Approximate values from a learned model for possibly hypothetical materials (not calculations).

| compound | symmetry | system | method | remark | result |
|---|---|---|---|---|---|
| monoclinic MgMo2O7 | P2_1/c, No. 14 | point defect H_{i} | an ML model of the study of a defect (r2SCAN, against HSE06's band edges, with one trapped carrier's self-interaction removed) | further charges may be stable | defect's formation energy in mid-gap, under the growth that favours it 0.35 eV |
| triclinic TeSe | P1, No. 1 | point defect F_{Se}, Δμ at the growth limit of lowest defect ΔH_f | ML-r2SCAN+rVV10 with HSE06 band edges | further charges may be stable | formation energy with Fermi level in mid gap 1.11 eV |
| normal spinel NiAl2O4 | - | point defect V_{O} | an ML model of the study of a defect (r2SCAN, against HSE06's band edges) | further charges may be stable | defect's formation energy in mid-gap, under the growth that favours it 2.91 eV |
| MgIn2GeN4 | I-42m | Sb on Ge's site | an ML model of the study of a defect (r2SCAN, against HSE06's band edges) | further charges may be stable | defect's formation energy in mid-gap, under the growth that favours it 0.33 eV |
| monoclinic K2CuMn2HS4 | C2/m, No. 12 | point defect P_{S}, Δμ at the growth limit of lowest defect ΔH_f | ML-r2SCAN with HSE06 band edges | further charges may be stable | formation energy with Fermi level in mid gap 1.87 eV |
| triclinic Al2Si2O7 | P-1, No. 2 | point defect Al_{Si}, Δμ at the growth limit of lowest defect ΔH_f | ML-r2SCAN with HSE06 band edges | further charges may be stable | formation energy with Fermi level in mid gap -0.38 eV |
| trigonal MgZn7O8 | P3m1, No. 156 | point defect Li_{Mg}, Δμ at the growth limit of lowest defect ΔH_f | ML-r2SCAN with HSE06 band edges | further charges may be stable | formation energy with Fermi level in mid gap 0.66 eV |
| monoclinic Li6CdGe3Te2Se4S4 | Pc, No. 7 | point defect V_{Ge}, Δμ at the growth limit of lowest defect ΔH_f | ML-r2SCAN with HSE06 band edges | further charges may be stable | formation energy with Fermi level in mid gap 2.09 eV |